Machine-learning estimates, not calculations

| Crystal | Theory | Remark | Result |
|---|---|---|---|
| zirconium tritelluride (001) on ferroelectric orthorhombic hafnium oxide (110) | ML-predicted r2SCAN+rVV10 | this method failed a lab check: work of separation | work per unit area to separate the interface into two free surfaces 0.62 J m⁻² |
| CuAu(001) on PtGeSe(010) | ML-predicted r2SCAN+rVV10 | this method failed a lab check: work of separation | work per unit area to separate the interface into two free surfaces 1.94 J m⁻² |
| nickel(111)/fluorite-type strontium fluoride (111) interface | ML-predicted r2SCAN+rVV10 | this method failed a lab check: a work of adhesion's change between two substrates | reversible work per unit area to separate the interface into two free surfaces 0.55 J m⁻² |
| tantalum hemicarbide (10-10) on trinickel diselenide (10-11) | ML-predicted r2SCAN+rVV10 | - | work per unit area to separate the interface into two free surfaces 3.46 J m⁻² |
| Pd7Se4(010) on Ti5Se4(110) | ML-predicted r2SCAN+rVV10 | - | work per unit area to separate the interface into two free surfaces 1.64 J m⁻² |
| cuprous oxide (110) on indium oxyfluoride (101) | ML-predicted r2SCAN+rVV10 | - | work per unit area to separate the interface into two free surfaces 0.87 J m⁻² |
| Ba3SnO(100) on lithium telluride (111) | ML-predicted r2SCAN+rVV10 | this method failed a lab check: work of separation | work per unit area to separate the interface into two free surfaces 0.87 J m⁻² |
| hafnium(0001) on Cu2MgSiSe4(010) | ML-predicted r2SCAN+rVV10 | this method failed a lab check: work of separation | work per unit area to separate the interface into two free surfaces 2.29 J m⁻² |
| lithium chloride (100) on monoclinic HZO(001) [ferroelectric hafnia (100)] | ML-predicted r2SCAN+rVV10 | - | work per unit area to separate the interface into two free surfaces 1.1 J m⁻² |
| BaNbO3(110) on Cu2ZnSiTe4(103) | ML-predicted r2SCAN+rVV10 | this method failed a lab check: work of separation | work per unit area to separate the interface into two free surfaces 0.93 J m⁻² |
| IrGe4(10-11) on lead telluride (100) | ML-predicted r2SCAN+rVV10 | this method failed a lab check: work of separation | work per unit area to separate the interface into two free surfaces 0.86 J m⁻² |
| Pnma Cr3C2(101) on R-3m NaScO2(0001) | ML-predicted r2SCAN+rVV10 | this method failed a lab check: work of separation | work per unit area to separate the interface into two free surfaces 0.61 J m⁻² |
| tantalum diboride (0001) on InGaAs2(100) [zincblende (110)] | ML-predicted r2SCAN+rVV10 | this method failed a lab check: work of separation | work per unit area to separate the interface into two free surfaces 2.78 J m⁻² |
| Cr(110) on SrO(110) (rock salt structure) | ML-predicted r2SCAN+rVV10 | this method failed a lab check: a work of adhesion's change between two substrates | reversible work per unit area to separate the interface into two free surfaces 1.8 J m⁻² |
| iron platinum (100) on bismuth trifluoride (101) | ML-predicted r2SCAN+rVV10 | this method failed a lab check: work of separation | work per unit area to separate the interface into two free surfaces 1.06 J m⁻² |
| chromium tetraboride (101) on YRh2(100) | ML-predicted r2SCAN+rVV10 | - | work per unit area to separate the interface into two free surfaces 3.94 J m⁻² |